Machine-learning estimates, not calculations

estimated r2SCAN+rVV10 run on orthorhombic SrCaGe(100)/trigonal Li2ZrF6(10-10) junction finished: ideal work of separation (W_sep) = 0.53 J m⁻²
estimated r2SCAN+rVV10 run on Pm-3m TbMg(110) on Fm-3m KH(110) (remark: this method failed a lab check: work of separation) finished: ideal work of separation (W_sep) = 0.84 J m⁻²
estimated r2SCAN+rVV10 run on Pnma FeB(110) on I4/mmm Ba2PbO4(001) (remark: this method failed a lab check: work of separation) finished: ideal work of separation (W_sep) = 1.28 J m⁻²
estimated r2SCAN+rVV10 run on bcc Nb(111)/AlB2-type ThNi2(10-10) junction finished: ideal work of separation (W_sep) = 5.01 J m⁻²